Machine-learning estimates, not calculations

ML-r2SCAN+rVV10 predicts that the interface between Sn(100) and MoO3(100) (remark: this method failed a lab check: a work of adhesion's change between two substrates) has a work of separation of 0.62 J/m².